Estimated by a model fitted to DFT

Fd-3m LaMg2(100)/Pnma Cr3C2(001) junction by ML-predicted r²SCAN+rVV10 -> work of separation 2.63 J/m²